Rough figures, taken from calculations and perturbed at random

Compound; Symmetry; System; Functional; Remark; Result
4H-SiC; P63mc; Mg-S pair (Mg_Si–S_C); approximate HSE06; -; binding energy (positive if they attract) (Mg_Si(-1) + S_C(+2) → Mg_Si–S_C(+1)) 1.43 eV
HfZrO4; Pc; Al-Ga pair (Al_Zr–Ga_Hf), chemically ordered alloy; approximate HSE06; "some electrons of Al_Zr–Ga_Hf(-4) may be the host's own; the host may rearrange around Al_Zr–Ga_Hf(-4)"; transition level above valence band (-2/-4) 5.69 eV
monoclinic HfO2; P21/c; Ti on Hf's site next to interstitial F; approximate HSE06; "the host may rearrange around Ti_Hf–F_i(0); Ti_Hf–F_i can rearrange into a lower defect"; transition level above valence band (0/-1) 1.27 eV
θ-Al2O3; C2/m; interstitial Pt (Pt_i) diffusion, q = 0; approximate r2SCAN; -; migration barrier (along [0 1 0]) 0.74 eV
wurtzite GaN; P63mc; Mn-S pair (Mn_Ga–S_N); approximate HSE06; -; transition level above valence band (+2/+1) 0.46 eV
β-Ga2O3; -; Ca-Li pair (Ca_Ga–Li_i); approximate HSE06; -; binding energy (positive if they attract) (Ca_Ga(0) + Li_i(+1) → Ca_Ga–Li_i(+1)) 0.35 eV
hexagonal La2O3; P-3m1; H-O pair (H_i–O_i); approximate HSE06; "the host may rearrange around H_i–O_i(-3); H_i–O_i(-3) may not be converged"; binding energy (positive if they attract) (H_i(-1) + O_i(-2) → H_i–O_i(-3)) 0.08 eV
diamond cubic Si; Fd-3m; Sn on Si's site next to a vacancy of Si; approximate HSE06; -; transition level above valence band (-1/-2) 1.11 eV
monoclinic ZrO2; P21/c; Ge on Zr's site next to Ge on Zr's site; approximate HSE06; -; binding energy (positive if they attract) (Ge_Zr(0) + Ge_Zr(+1) → Ge_Zr–Ge_Zr(+1)) 0.11 eV
bixbyite Y2O3; Ia-3; interstitial B (B_i) diffusion, q = +3; approximate HSE06; -; migration barrier (in all three dimensions) 2.2 eV
Si2N2O; Cmc21; vacancy of Si next to interstitial H; approximate HSE06; "the host may rearrange around v_Si–H_i(+1); v_Si can rearrange into a lower defect"; binding energy (positive if they attract) (v_Si(0) + H_i(+1) → v_Si–H_i(+1)) 2.38 eV
alpha-quartz SiO2; P3221; As on Si's site next to a vacancy of Si; approximate HSE06; As_Si–v_Si(+1) may not be converged; transition level above valence band (+1/0) 2.07 eV
diamond-cubic Ge; Fd-3m; B on Ge's site next to B on Ge's site; approximate HSE06; -; binding energy (positive if they attract) (B_Ge(-1) + B_Ge(-1) → B_Ge–B_Ge(-2)) -0.81 eV